Estimated by a model fitted to DFT

monoclinic HfO2, complex of N occupying one O site and Fe substituting for Hf at nearest-neighbour separation by ML-HSE06 (remark: shallow levels aren't counted) -> transition level above valence band (+2/+1) 1.81 eV